Surrogate-model predictions

| formula | functional | remark | work of separation [J/m²] |
|---|---|---|---|
| WC(10-11) (P-6m2) covered by ScAs(100) (Fm-3m) | surrogate r2SCAN+rVV10 | - | 3.01 |
| Ni3C(11-23) (R-3c) covered by YNi2(100) (Fd-3m) | surrogate r2SCAN+rVV10 | - | 4.04 |
| PtSe2(0001) (P-3m1) covered by ZrSi(111) (Cmcm) | surrogate r2SCAN+rVV10 | - | 1.06 |
| CaZrO3(100) (Pnma) covered by LaRu2(110) (Fd-3m) | surrogate r2SCAN+rVV10 | this method failed a lab check: work of separation | 1.96 |
| HfMo2(111) (Fd-3m) covered by MoSi2(110) (I4/mmm) | surrogate r2SCAN+rVV10 | - | 4.86 |
| PdCoO2(0001) (R-3m) covered by NdB6(111) (Pm-3m) | surrogate r2SCAN+rVV10 | - | 4.43 |
| C(111) (Fd-3m) covered by ZrSiSe(001) (P4/nmm) | surrogate r2SCAN+rVV10 | this method failed a lab check: work of separation | 1.73 |
| Cu3Sn(100) (Pmmn) covered by CoPt(100) (P4/mmm) | surrogate r2SCAN+rVV10 | - | 3.22 |
| Na(110) (Im-3m) covered by RuAl(110) (Pm-3m) | surrogate r2SCAN+rVV10 | - | 1.45 |
| BaTe(100) (Fm-3m) covered by Mg2Sn(110) (Fm-3m) | surrogate r2SCAN+rVV10 | - | 0.45 |
| NbN(10-10) (P-6m2) covered by DyH2(111) (Fm-3m) | surrogate r2SCAN+rVV10 | - | 2.35 |
| RuAs2(010) (Pnnm) covered by Ir3Si4(100) (Pnma) | surrogate r2SCAN+rVV10 | this method failed a lab check: work of separation | 1.97 |
| Pm-3m HfIr3(111) on C2/c SrGa4O7(100) | surrogate r2SCAN+rVV10 | this method failed a lab check: work of separation | 2.76 |
| Nb3Te4(10-10) (P63/m) covered by TiRu(100) (Pm-3m) | surrogate r2SCAN+rVV10 | - | 2.36 |
| HoHg(100) (Pm-3m) covered by Cu(100) (Fm-3m) | surrogate r2SCAN+rVV10 | - | 2.97 |
| C(0001) (P63/mmc) covered by Pd2Ge(10-10) (P-62m) | surrogate r2SCAN+rVV10 | - | 0.54 |
| KYS2(0001) (R-3m) covered by MnGa(001) (P4/mmm) | surrogate r2SCAN+rVV10 | this method failed a lab check: work of separation | 0.23 |
| Fm-3m LaTe(100) on Fm-3m ZrB12(100) | surrogate r2SCAN+rVV10 | - | 2 |
| Ag3PS4(100) (Pmn21) covered by NbTe4(100) (P4/mcc) | surrogate r2SCAN+rVV10 | this method failed a lab check: work of separation | 0.53 |
| PbTe(111) (Fm-3m) covered by RbHoS2(10-14) (R-3m) | surrogate r2SCAN+rVV10 | - | 0.44 |
| TaGe2(10-10) (P6222) covered by NiS(11-20) (R3m) | surrogate r2SCAN+rVV10 | - | 2.24 |
| P63/mmc Sc2O2S(0001) on P-6m2 InSe(0001) | surrogate r2SCAN+rVV10 | - | 0.23 |
| La2O3(0001) (P-3m1) covered by Ag3PSe4(010) (Pmn21) | surrogate r2SCAN+rVV10 | - | 0.66 |
| RbLuO2(10-14) (R-3m) covered by TiSi2(021) (Cmcm) | surrogate r2SCAN+rVV10 | this method failed a lab check: work of separation | 1.1 |